Crystal  Space group  System  Functional  Remark  Result
Sr₂IrBiN  P4/mmm  -  ML-r2SCAN  -  bulk elastic modulus 67 GPa
ordered CuSiAsSe₀.₂₅S₀.₇₅  R3m  Hᵢ  an ML model of the study of a defect (r²SCAN, against HSE06's band edges)  further charges may be stable  defect formation energy at mid-gap under the most favorable growth conditions 1.60 eV
Ti₃Cu₄Si₆(107) surface  I4/mmm  -  ML-r2SCAN  -  E_vac − E_F 4.60 eV
amorphous As17Ga9Ge5Te37Se32  -  -  an ML model of a learned potential  -  density 4.94 g cm⁻³
ordered Rb₀.₅K₁.₅PtAs(010) surface  Pm  -  ML-r2SCAN  -  E_vac − E_F 2.09 eV
CdB2Se4  I-42m  -  ML-HSE06  -  electronic contribution to the dielectric constant 6.57
C₁₇H₁₈O₂  P2₁  -  ML-r²SCAN+rVV10  -  estimated electronic band gap 3.37 eV
tetragonal Sr₂ZnN₂(001) grown on Ag₂MgSnTe₄(100) [I4̄]  -  -  ML-r²SCAN+rVV10  this method failed a lab check  interfacial work of separation 0.69 J/m2
a-AlSiMgOx (Al:Si:Mg = 74:17:9)  -  -  ML-HSE06  a learned potential made the glass  estimated gap with tail states 5.27 eV
crystalline W₃ZrAl₄ in contact with Al₂O₃, with 7 interfacial O atoms per nm²  -  -  ML-r2SCAN  a learned potential made the glass  unrelaxed W_sep 2.11 J/m2
GaS monolayer on a PtTe electrode  -  -  ML-r²SCAN+rVV10 with HSE06 band edges  this method failed a lab check  electron injection barrier 1.18 eV
MoSi3  R-3m  (20-25) surface  ML-PBEsol  -  E_vac − E_F 4.69 eV
CrBr2  Pnnm  (110) surface, from the bulk band edges  ML-HSE06  -  IP 6.84 eV
Be6PN3  Ia-3  P and Be on each other's sites, charge: 0  ML-r2SCAN  -  energy cost of swapping two nearby atoms 4.44 eV
SrCa4Rh2  Ima2  -  ML-r2SCAN  -  E_form -0.24 eV per atom
a-Ge–As–Se (34 at.% Ge, 40 at.% As and 26 at.% Se)  -  -  ML-r²SCAN+rVV10  a learned potential made the glass  energy of formation from the elements 0.00 eV per atom